Machine-learning estimates, not calculations

Within surrogate HSE06, sodium substituting for hafnium beside a Ge_Hf substitution in HfZrO4 (space group Pc) (an ordered alloy) is found to have a binding energy (positive if they attract) (Ge_Hf(0) + Na_Hf(0) → Ge_Hf–Na_Hf(0)) of 0.89 eV. P on the O sublattice in the first coordination shell of Zn occupying one Sn site in tetragonal rutile SnO2 was studied in ML-predicted HSE06, where its binding energy (positive if they attract) (Fermi level at the conduction band's bottom) equals 0.39 eV. Within surrogate HSE06, the first-neighbour pair formed by the Cl interstitial and Na at an interstitial site in silicon is found to have a binding energy (positive if they attract) (Cl_i(+1) + Na_i(+1) → Cl_i–Na_i(+2)) of -0.06 eV. A complex of Mg in place of one Hf atom and Sn at a Hf site in o-HfO2 (space group Pca21) was studied in estimated HSE06, where its neutral-state association energy equals 0.42 eV. Within ML-estimated HSE06, Sc on Ga's site next to Zr on Ga's site in zinc-blende GaAs is found to have a pair binding energy (Sc_Ga(0) + Zr_Ga(+1) → Sc_Ga–Zr_Ga(+1)) of 0.03 eV. The nearest-neighbour configuration of the V_C defect and an interstitial Ni atom in cubic diamond (C) was studied in ML-estimated HSE06, where its binding energy (positive if they attract) (Fermi level at mid-gap) equals 6.17 eV. Sn on Hf's site next to Ti on Si's site in hafnon, HfSiO4 was studied in surrogate HSE06, where its binding energy (positive if they attract) (Sn_Hf(0) + Ti_Si(-1) → Sn_Hf–Ti_Si(-1)) equals 0.34 eV. Substitutional Sn on the Mo sublattice paired with an extra, interstitial Cu atom in 2H-MoS2 was studied in ML-estimated HSE06, where its pair binding energy (Sn_Mo(-1) + Cu_i(+1) → Sn_Mo–Cu_i(0)) equals 0.61 eV. Within ML-predicted HSE06, an interstitial O atom and Ca on the Al sublattice on neighbouring sites in sapphire (Al2O3) is found to have a binding energy in the neutral charge state of 1.56 eV. C replacing a Si atom next to an extra, interstitial N atom in α-quartz SiO2 was studied in estimated HSE06, where its binding energy of the 0 complex equals 1.27 eV. The first-neighbour pair formed by a single Si atom replacing O and an empty In lattice site in crystalline InGaZnO4, with Ga and Zn ordered in rows was studied in ML-predicted HSE06, where its binding energy associated with Si_O(+4) + v_In(-2) → Si_O–v_In(+2) equals 6.37 eV. The N_O substitutional defect and B substituting for Ga on neighbouring sites in beta-Ga2O3 (space group C2/m) was studied in ML-estimated HSE06, where its Fermi-level-dependent binding energy at mid-gap equals 0.2 eV. Sn on Si's site next to interstitial Li in β-Si3N4 (space group P63/m) was studied in ML-predicted HSE06, where its charge-neutral pair binding energy equals 1.04 eV. Within ML-predicted HSE06, an extra, interstitial F atom paired with interstitial N in fluorite CeO2 is found to have a charge-conserving binding energy for F_i(0) + N_i(+3) → F_i–N_i(+3) of 0.88 eV. Within surrogate HSE06, B on the Sc site next to a Ta_Sc substitution in cubic Sc2O3 is found to have a binding energy of the complex formed via B_Sc(0) + Ta_Sc(0) → B_Sc–Ta_Sc(0) of 0.78 eV. Within estimated HSE06, Sn replacing an In atom beside an O atom occupying an As site in CuAu-I ordered InGaAs2 (an ordered alloy) is found to have a binding energy associated with O_As(+1) + Sn_In(+1) + 2 e⁻ → O_As–Sn_In(0) of 0.25 eV. Li in place of one Zr atom next to substitutional Nb on the Zr sublattice in m-ZrO2 was studied in ML-predicted HSE06, where its binding energy of the neutral pair equals 3.11 eV. Within ML-HSE06, the S_Ge-Sb_Si pair in SiGe, ordered as zinc blende (the real alloy is random) is found to have a binding energy in the neutral charge state of 1.1 eV. Within ML-estimated HSE06, the Ta-on-Cd substitution as a nearest neighbour of the Sn-on-Cd substitution in cubic CdTe is found to have a binding energy for E_F pinned at the valence band's top of -0.42 eV. Substitutional Al on the Ga site next to substitutional Si on the N site in wurtzite GaN was studied in ML-HSE06, where its binding energy (positive if they attract) (Fermi level at the valence band's top) equals 0.46 eV. Within ML-HSE06, the Nb-on-La substitution next to Ca substituting for La in rhombohedral perovskite LaAlO3 is found to have a binding energy (positive if they attract) (between neutral defects) of 3.91 eV. The Be_C-S_C complex in 4H-SiC was studied in estimated HSE06, where its fixed-charge binding energy for Be_C(0) + S_C(+2) → Be_C–S_C(+2) equals 0.64 eV. W on Ga's site next to interstitial K in zinc-blende GaP was studied in ML-HSE06, where its neutral complex dissociation energy equals 0.99 eV. Within estimated HSE06, a complex of As at an O site and F on the O site in zircon-type ZrSiO4 is found to have a complex binding energy, As_O(+2) + F_O(+1) → As_O–F_O(+3) of -0.14 eV.